{"compound": "CaLaGa3S7", "space_group": "P21", "system": "Li on Ca's site, in the growth that favours it most", "method": "ML-r2SCAN with HSE06 band edges", "remark": "further charges may be stable", "formation energy at the VBM for charge state -1 [eV]": 2.0}
{"compound": "HgGd3Rb2Cl13", "space_group": "I4/mmm", "method": "ML-HSE", "n_max − n_min": 0.02}
{"compound": "TlSnIrF6", "space_group": "C2", "method": "ML-r²SCAN", "energy separation to the next valence band of the same spin [eV]": 0.09}
{"compound": "K2CdYS4", "space_group": "Pc", "method": "ML-r²SCAN", "Young modulus [GPa]": 40}
{"compound": "SnAgSc", "space_group": "F-43m", "method": "ML-r²SCAN", "reflectivity (550 nm) [%]": 50}
{"compound": "AlYBaS4", "space_group": "P2_1/m", "method": "ML-r2SCAN+rVV10 shifted to the HSE06 gap", "Abbe no.": 19}
{"compound": "Rh5Ir5Ga8YLa", "space_group": "Imm2", "method": "ML-r²SCAN", "N(E_F) [per eV per atom]": 0.38}
{"compound": "Ga16GeIr4Au3", "space_group": "C2/c", "method": "ML-r²SCAN", "N(E_F) [per eV per atom]": 0.33}
{"compound": "ZnRh2Mg3", "space_group": "Fd-3m", "method": "ML-r²SCAN", "ρ [g/cm3]": 5.7}
{"compound": "MgAl4Zn5", "space_group": "C2/m", "method": "ML-r²SCAN", "transverse speed of sound [km s⁻¹]": 2.3}
{"compound": "Au3Ag3Re3FeSc6", "space_group": "P6_3/mmc", "method": "ML-r²SCAN", "electronic density of states at the Fermi level N(E_F) [per eV per atom]": 0.51}
{"compound": "Mg2BiO3F", "space_group": "Pnma", "method": "ML-r²SCAN", "electron effective mass including polaronic renormalisation [m_e]": 1.6}
{"compound": "Si3P4", "space_group": "P-43m", "system": "point defect As_Si, in the growth limit that most favours this defect", "method": "ML-r2SCAN with HSE06 band edges", "remark": "further charges may be stable", "formation energy at the VBM for charge state 0 [eV]": 1.3}
{"compound": "RuO", "space_group": "P4_2/mmc", "method": "ML-r2SCAN+U", "site magnetic moment (max.) [μ_B]": 0.8}
{"compound": "Fe5Al12BaO24", "space_group": "Pm", "method": "ML-r2SCANh", "predicted E_g (with SOC) [eV]": 2.6}
{"compound": "Ni(001) coating on TaSi2(10−11)", "method": "ML-r2SCAN+rVV10", "remark": "this method failed a lab check", "equilibrium contact angle [degrees]": 57}
{"compound": "Ni12MnSb3", "space_group": "P4/mmm", "method": "ML-GGA-PBEsol", "μ_0M [T]": 0.30}
{"compound": "NbTi9C6O6", "space_group": "P2_1", "method": "ML-r²SCAN", "elastic anisotropy (universal index)": 0.15}
{"compound": "sodium stannate trihydrate (Na2Sn(OH)6)", "space_group": "R-3", "method": "ML-r2SCAN+rVV10", "Young modulus [GPa]": 58}
{"compound": "TiSbTe", "space_group": "P4/nmm", "method": "ML-r²SCAN", "electronic density of states at the Fermi level N(E_F) [per eV per atom]": 0.47}
{"compound": "Mn4LaAs12", "space_group": "Im-3", "method": "ML-r²SCAN", "electronic density of states at the Fermi level N(E_F) [per eV per atom]": 0.36}
{"compound": "tetragonal TaTe4(100) contact on c-BN(110)", "method": "ML-r2SCAN+rVV10 with HSE06 band edges", "remark": "this method failed a lab check", "p-type Schottky barrier [eV]": 3.0}
{"compound": "In2CuNa2", "space_group": "R-3m", "method": "ML-r²SCAN", "interband part of Im ε(ω) at a photon energy of 0.75 eV": 22}
{"compound": "GaDy4Te2PSe8", "space_group": "C2/c", "method": "ML-r2SCAN and r2SCAN+rVV10", "highest polar longitudinal optical phonon frequency [cm⁻¹]": 391}
{"compound": "Fe4RaBaAs4", "space_group": "Cm", "method": "ML-r²SCAN", "total magnon bandwidth W_mag [meV]": 273}
{"compound": "BaTl4Se7", "space_group": "P42_12", "method": "ML-r2SCAN+rVV10", "density-of-states mass m_d* for holes [m_e]": 3.6}
{"compound": "Al3CoFe", "space_group": "Cmmm", "method": "ML-r²SCAN", "solar absorptivity of the opaque material [%]": 49}
{"compound": "C2H4ONF", "space_group": "P-1", "method": "ML-r2SCAN+SOC", "r²SCAN bandgap including SOC [eV]": 5.2}
{"compound": "Cs3Ba2Na4InI12", "space_group": "Pm", "method": "ML-r2SCAN+rVV10", "average volume per atom [Å3/atom]": 44}
{"compound": "YMg4", "space_group": "I4/m", "method": "ML-r²SCAN", "inverse volume compressibility [GPa]": 41}
{"compound": "TeNiRuGe2", "space_group": "P-31m", "method": "ML-r²SCAN", "stiffness coefficient c13 [GPa]": 38}
{"compound": "KBa3VO6", "space_group": "R-3c", "method": "ML-r²SCAN", "hole effective mass along [001] [m_e]": 4}